Within ML-r²SCAN+rVV10, a-Ba0.78B0.2La0.02O1.11 (remark: a learned potential made the glass) is found to have an average cation coordination number of 5.55.
Within ML-r²SCAN+rVV10, a-Zn0.59Ga0.27Si0.11In0.03O1.26 (remark: a learned potential made the glass) is found to have an average cation coordination number of 4.28.
Within ML-r²SCAN+rVV10, amorphous Ni65B26Hf9 oxynitride with 46% N (remark: a learned potential made the glass) is found to have an average cation coordination number of 4.29.
Within ML-r²SCAN+rVV10, amorphous Ti54La39Ge7 oxide (remark: a learned potential made the glass) is found to have an average cation coordination number of 6.24.
Within ML-r²SCAN+rVV10, amorphous Zr87Ba13 oxide (remark: a learned potential made the glass) is found to have an average cation coordination number of 6.62.
a-In0.65Zn0.2Sn0.1W0.05O1.53 was studied in ML-r²SCAN+rVV10 (remark: a learned potential made the glass), where its average cation coordination number equals 5.42.
Within ML-r²SCAN+rVV10, a-Pb0.76Si0.24O1.24 (remark: a learned potential made the glass) is found to have an average cation coordination number of 4.49.
Within ML-r²SCAN+rVV10, a-Y0.83Hf0.17O1.58 (remark: a learned potential made the glass) is found to have an average cation coordination number of 6.19.